Surrogate-model predictions

At the ML-estimated HSE06 hybrid DFT level, a complex of substitutional gallium on the zinc site and manganese at an interstitial site in zincite (zinc monoxide) (remark: shallow levels aren't counted) shows a (1+/0) thermodynamic transition level above the valence band edge of 2.51 eV.
At the surrogate HSE06 hybrid DFT level, a complex of substitutional magnesium on the carbon site and substitutional vanadium on the silicon site in 4H-carborundum (P6$_{3}$mc, No. 186) (remark: shallow levels aren't counted) shows a (0/1−) thermodynamic transition level above the valence band edge of 1.51 eV.
At the surrogate r2SCAN meta-GGA level, C migration by the interstitial mechanism in SnO (P4/nmm) (tetragonal, charge +2) shows a migration barrier of 1 eV.
At the ML-predicted r2SCAN meta-GGA level, B migration by the vacancy mechanism in Si (Fd-3m) (diamond-cubic, on Si's site, paired with a vacancy of Si, charge +1) shows a migration barrier of 2.13 eV.
According to surrogate HSE06 hybrid DFT, Te on O's site next to a vacancy of Ga in β-Ga2O3 (C2/m) (remark: shallow levels aren't counted) has a (1+/0) thermodynamic transition level above the valence band edge of 2.51 eV.
According to ML-estimated HSE06 hybrid DFT, a complex of substitutional gallium on the nitrogen site and a nitrogen-site vacancy in w-aluminium nitride has a binding energy E$_{b}$ (positive if bound) for neutral defects of 2.33 eV.
At the ML-HSE06 hybrid DFT level, Sc on B's site next to Sn on B's site in BN (F-43m) shows a binding energy E$_{b}$ (positive if bound) for (Sc$_{\mathrm{B}}$-Sn$_{\mathrm{B}}$)$^{•}$ from Sc$_{\mathrm{B}}^{×}$ + Sn$_{\mathrm{B}}^{•}$ of -0.18 eV.
According to ML-HSE06 hybrid DFT, Nb on Zn's site next to Zr on Ga's site in InGaZnO4 (P2/m) (an ordered alloy) has a binding energy E$_{b}$ (positive if bound) for E$_{F}$ = E$_{v}$ + E$_{g}$/2 of -0.66 eV.